1. a-W–Ge–Te–Se (27 at.% W, 27 at.% Ge, 12 at.% Te and 34 at.% Se): ML-r2SCAN (remark: a learned potential made the glass) static dielectric constant 17
2. amorphous calcium germanium tantalum oxide (Ge/(Ca+Ge+Ta) = 0.29, Ta/(Ca+Ge+Ta) = 0.27): ML-r2SCAN (remark: a learned potential made the glass) static dielectric constant 13
3. amorphous silicon boron indium oxide (B/(Si+B+In) = 0.21, In/(Si+B+In) = 0.13): ML-r2SCAN (remark: a learned potential made the glass) static dielectric constant 4.8
4. a-Sn–Te–S (40 at.% Sn, 31 at.% Te and 29 at.% S): ML-r2SCAN (remark: a learned potential made the glass) static dielectric constant 35
5. amorphous Te68Y32 oxide: ML-r2SCAN (remark: a learned potential made the glass) static dielectric constant 17
6. amorphous yttrium zirconium germanium oxide (Zr/(Y+Zr+Ge) = 0.37, Ge/(Y+Zr+Ge) = 0.1): ML-r2SCAN (remark: a learned potential made the glass) static dielectric constant 19
7. amorphous Sn68Si17In15 oxide: ML-r2SCAN (remark: a learned potential made the glass) static dielectric constant 13
8. a-ZrON (35.3 at.% Zr, 53.1 at.% O and 11.7 at.% N): ML-r2SCAN (remark: a learned potential made the glass) static dielectric constant 27
9. amorphous titanium tantalum bismuth oxide (Ta/(Ti+Ta+Bi) = 0.2, Bi/(Ti+Ta+Bi) = 0.15): ML-r2SCAN (remark: a learned potential made the glass) static dielectric constant 29
10. amorphous tellurium indium oxide (In/(Te+In) = 0.49): ML-r2SCAN (remark: a learned potential made the glass) static dielectric constant 17
11. amorphous strontium aluminum scandium oxide (Al/(Sr+Al+Sc) = 0.32, Sc/(Sr+Al+Sc) = 0.25): ML-r2SCAN (remark: a learned potential made the glass) static dielectric constant 13
12. a-In–Si–S (20 at.% In, 27 at.% Si and 53 at.% S): ML-r2SCAN (remark: a learned potential made the glass) static dielectric constant 12